# Neural-network predictions for possibly hypothetical materials (not first-principles results)

Task: estimate the ML-DFT (r2SCAN) result for the silver indium chromium oxide AgInCr4O8 (R-3m) (absolute temperature 300 K).
Answer: volumetric specific heat at constant volume 2.67 MJ/(m³ K)